Surrogate-model predictions

When DyH2 (111) on a TbHg (110) substrate is calculated with ML-predicted r2SCAN+rVV10, the W_sep is 1.56 J m⁻².

When Zr2InN (0001) on a BiTaO4 (010) substrate is calculated with ML-predicted r2SCAN+rVV10 (remark: this method failed a lab check: work of separation), the W_sep is 2.48 J m⁻².